Surrogate-model predictions

Compound; Space group; Method; Result
Ga4PO8; C2/m; ML-r²SCAN; bulk modulus (K) 146 GPa
Bi2ZnO6; P42/mnm; ML-r²SCAN; transverse wave speed cT 2.66 km/s